Surrogate-model predictions

[ML-r2SCAN+rVV10] P42/mnm IrO2(101) on Pm-3m PrHg(111): work of separation = 4.08 J m⁻²